- GaMgBO4 (space group No. 74): ML-r2SCAN (remark: without LO-TO splitting) highest-frequency Γ mode without LO–TO splitting 1017 cm^-1
- W4V2O17 (space group No. 12), neutral Va_{V}, at the V-rich extreme: ML-r2SCAN defect formation enthalpy ΔH_f 11.98 eV